Machine-learning estimates, not calculations

Cmcm ZrSi2(010) on Pmn21 Cu2ZnSiS4(010) by ML-predicted r2SCAN+rVV10 (remark: this method failed a lab check: work of separation) → ideal work of separation 1.46 J/m^2
tetragonal ZrO$_2$(001) deposited on SrCO$_3$(101) by ML-predicted r2SCAN+rVV10 → ideal work of separation 0.9 J/m^2
Fm-3m ScSe(100) on Fm-3m Rh2P(111) by ML-predicted r2SCAN+rVV10 → ideal work of separation 2.02 J/m^2
ZrGe(001) deposited on Rh$_2$P(110) by ML-predicted r2SCAN+rVV10 → ideal work of separation 2.87 J/m^2
MgGeAs$_2$(001) deposited on cubic CsPbBr$_3$(100) by ML-predicted r2SCAN+rVV10 → ideal work of separation 0.62 J/m^2
NbIr(100) deposited on CsS(011) by ML-predicted r2SCAN+rVV10 (remark: this method failed a lab check: work of separation) → ideal work of separation 1.63 J/m^2
BaO$_2$(110) deposited on PbS(100) by ML-predicted r2SCAN+rVV10 → ideal work of separation 0.62 J/m^2
NiB(111) deposited on Ga(100) by ML-predicted r2SCAN+rVV10 → ideal work of separation 1.7 J/m^2
Y$_3$TaO$_7$(100) deposited on InP(110) by ML-predicted r2SCAN+rVV10 → ideal work of separation 1 J/m^2
film of Pt$_3$Sn(111) on Zr-terminated ZrB$_2$(0001) (aluminium diboride type) by ML-predicted r2SCAN+rVV10 (remark: this method has passed no lab check, and failed one on pairs that react) → ideal work of separation 4.86 J/m^2
ZrSi$_2$(010) deposited on Pd$_7$Se$_4$(010) by ML-predicted r2SCAN+rVV10 → ideal work of separation 3.78 J/m^2
PdTe(0001) deposited on Mg$_2$Sn(111) by ML-predicted r2SCAN+rVV10 (remark: this method failed a lab check: work of separation) → ideal work of separation 2.11 J/m^2
Ta$_5$B$_6$(010) deposited on Co$_2$MnSi(111) by ML-predicted r2SCAN+rVV10 → ideal work of separation 5.46 J/m^2
GdAlO$_3$(001) deposited on InNbO$_4$(010) by ML-predicted r2SCAN+rVV10 → ideal work of separation 1.73 J/m^2
Sb(0001) deposited on HgCdO$_2$(010) by ML-predicted r2SCAN+rVV10 (remark: this method failed a lab check: work of separation) → ideal work of separation 0.56 J/m^2
TaS$_2$(0001) deposited on AgGaS$_2$(101) by ML-predicted r2SCAN+rVV10 (remark: this method failed a lab check: work of separation) → ideal work of separation 0.39 J/m^2
MgPd(100) deposited on PtAl(100) by ML-predicted r2SCAN+rVV10 → ideal work of separation 2.86 J/m^2
ferroelectric orthorhombic HfO$_2$(100) deposited on Ca$_2$V$_2$O$_7$(101) by ML-predicted r2SCAN+rVV10 → ideal work of separation 1.17 J/m^2
Li(110) on CaTiO3(001) (orthorhombic perovskite structure) by ML-predicted r2SCAN+rVV10 (remark: this method failed a lab check: a work of adhesion's change between two substrates) → ideal work of separation 1.28 J/m^2
Cu$_3$TaS$_4$(100) deposited on Cu$_3$VSe$_4$(100) by ML-predicted r2SCAN+rVV10 → ideal work of separation 1.25 J/m^2
ZrSi$_2$(010) deposited on ZrS$_3$(001) by ML-predicted r2SCAN+rVV10 (remark: this method failed a lab check: work of separation) → ideal work of separation 2.05 J/m^2
cubic ZnS(110) deposited on Sr$_3$P$_2$O$_8$(01-15) by ML-predicted r2SCAN+rVV10 → ideal work of separation 0.73 J/m^2
Pm-3n Nb3Pt(110) on P42/mnm MgF2(100) by ML-predicted r2SCAN+rVV10 (remark: this method failed a lab check: work of separation) → ideal work of separation 0.73 J/m^2
Im-3m Nb(110) on P-43m Cu3NbS4(110) by ML-predicted r2SCAN+rVV10 (remark: this method failed a lab check: work of separation) → ideal work of separation 2.51 J/m^2